Estimates, from a fitted model

Table. ML-estimated volume per atom [Å³].
Ta₂Zr 20.0
CaTi2(BO4)2 10.69
In₀.₅₅Ga₀.₄₅P 22.9
Ca₅Ce₂H₇C₄O₁₄ 11.70
triclinic FeLiKSi₄O₁₀ (P1̄, No. 2) 13.28
Eu3La2NbO9Cl2 15.85
La₀.₉₉Bi₀.₀₁Br₂.₂₅I₀.₇₅ 33.0
Cu₀.₁Zn₀.₉Fe₂O₄ 10.64